# Machine-learning estimates (not first-principles results)

Within ML-PBEsol, Zr6NiBi2 [P-62m] is found to have a modulus of rigidity of 61 GPa.

V3Nb3CaSrSb8 [R-3m] was studied in ML-r2SCAN, where its modulus of rigidity equals 45.2 GPa.

MgHfZrAu intermetallic [P4mm] was studied in ML-r2SCAN, where its modulus of rigidity equals 45.2 GPa.

Within ML-PBEsol, Y3IrAg2In3 intermetallic [P-62m] is found to have a modulus of rigidity of 32.2 GPa.

potassium hafnium vanadium nitride (KHf4V2N9) [C2/m] was studied in ML-r2SCAN, where its modulus of rigidity equals 36.9 GPa.

scandium copper phosphide (ScCu2P2) [P4/nmm] was studied in ML-r2SCAN, where its modulus of rigidity equals 41.6 GPa.

Within ML-PBEsol, Li6MoO6 [R-3] is found to have a modulus of rigidity of 49 GPa.

Mo6ZnCa3N4O22 [P-1] was studied in ML-r2SCAN+rVV10, where its modulus of rigidity equals 29.4 GPa.

K6Pb2O5 [P-1] was studied in ML-r2SCAN, where its modulus of rigidity equals 12.8 GPa.

Gd3Cd12B9W2O36 [Cm] was studied in ML-r2SCAN, where its modulus of rigidity equals 42.8 GPa.

CaLa2O4 [Pnma] was studied in ML-r2SCAN, where its modulus of rigidity equals 37.9 GPa.

radium strontium tin antimonide (RaSrSn2Sb4) [R3m] was studied in ML-r2SCAN+rVV10, where its modulus of rigidity equals 15.9 GPa.